compound & symmetry & theory & conduction-band Fröhlich electron–phonon coupling constant \\
\hline
RaCa2(SeO3)2F2 & Cmcm & ML-DFT-r2SCAN & 6.3 \\
Zn$_{2}$AsO$_{7}$P & Cm & ML-DFT-r2SCAN & 2.38 \\
Ga$_{4}$La$_{6}$Ba$_{5}$Te$_{4}$O$_{20}$ & P4/mnc & ML-DFT-r2SCAN & 2.78 \\
KB$_{4}$O$_{6}$F & C2 & ML-DFT-r2SCAN & 2.90 \\
Pr$_{2}$Si$_{2}$O$_{7}$ (praseodymium disilicate) & Fd-3m & ML-DFT-r2SCAN & 2.25 \\
Ba$_{5}$(PO$_{4}$)$_{3}$Cl (barium chlorophosphate) & P6$_{3}$/m & ML-DFT-r2SCAN & 3.58 \\
SnGa$_{3}$Dy$_{4}$SbS$_{10}$ & I-42d & ML-r2SCAN+rVV10 and r2SCAN & 1.52 \\
ordered BaSi$_{0.25}$Ge$_{0.75}$P$_{2}$O$_{8}$ & C2/m & ML-DFT-r2SCAN & 3.58 \\
Al$_{13}$Tl$_{3}$S$_{21}$ & Cm & ML-DFT-r2SCAN & 5.1 \\
Y$_{2}$Cs$_{3}$I$_{9}$ & R-3c & ML-r2SCAN+rVV10 and r2SCAN & 6.6 \\
ordered LiSn$_{0.5}$Si$_{0.5}$P$_{2}$ & I-4 & ML-DFT-r2SCAN & 0.38 \\
MgSnAs$_{2}$O$_{8}$ & C2/m & ML-DFT-r2SCAN & 1.76 \\